These calculated values have been blurred a little, so none is exact

compound; space group; system; functional; remark; result
alpha-quartz GeO2; P3121; Y on Ge's site; approximate HSE06 hybrid DFT; "Y_Ge can rearrange into a lower defect; the host may rearrange around Y_Ge(+1); the host may rearrange around Y_Ge(+2); a lower state of Y_Ge(+2) may be missing"; transition level above valence band (+2/+1) 0.35 eV
α-quartz O₂Si; P3₂21; N–Al complex (N_O–Al_Si); approximate HSE06 hybrid DFT; -; transition level above valence band (+1/0) 1.36 eV
InGaZnO₄ (indium gallium zinc oxide); P2/m; vacancy–Li complex (V_Ga–Li_Zn), compositionally ordered alloy; approximate HSE06 hybrid DFT; "Li_Zn–v_Ga(0) can rearrange into a lower defect; the host may rearrange around Li_Zn–v_Ga(-1); Li_Zn–v_Ga can rearrange into a lower defect"; transition level above valence band (0/-1) 2.15 eV
HfZrO₄ (hafnium zirconium oxide); Pc; W–F complex (W_Hf–F_O), compositionally ordered alloy; approximate HSE06 hybrid DFT; -; transition level above valence band (+2/+1) 3.38 eV
C; Fd3̄m; Ge–Be complex (Ge_C–Be_C); approximate HSE06 hybrid DFT; -; transition level above valence band (0/-1) 4.09 eV
HfO2; Pca21; Al on Hf's site next to N on O's site; approximate HSE06 hybrid DFT; -; transition level above valence band (+3/+1) 1.9 eV
hexagonal La₂O₃; -; vacancy–Si complex (V_La–Si_La); approximate HSE06 hybrid DFT; "the host may rearrange around Si_La–v_La(+1); Si_La–v_La can rearrange into a lower defect"; transition level above valence band (+1/-2) 1.13 eV
wurtzite GaN; P6₃mc; Mn–Ca complex (Mn_Ga–Ca_Ga); approximate HSE06 hybrid DFT; -; transition level above valence band (0/-1) 0.82 eV
zircon-type O₄SiZr; -; vacancy–P complex (V_Si–P_Si); approximate HSE06 hybrid DFT; "the host may rearrange around P_Si–v_Si(+2); P_Si–v_Si(+1) can rearrange into a lower defect; the host may rearrange around P_Si–v_Si(+1); P_Si–v_Si can rearrange into a lower defect; a lower state of P_Si–v_Si(+2) may be missing"; transition level above valence band (+2/+1) 0.93 eV
diamond-cubic Ge; -; As–As complex (As_Ge–As_Ge); approximate HSE06 hybrid DFT; -; transition level above valence band (+2/+1) -0.15 eV
alpha-Al2O3; R-3c; Y on Al's site next to Zr on Al's site; approximate HSE06 hybrid DFT; -; transition level above valence band (+1/0) 6.18 eV
hexagonal BN; -; Si atom occupying a B lattice site; approximate HSE06 hybrid DFT; -; transition level above valence band (+1/0) 3.12 eV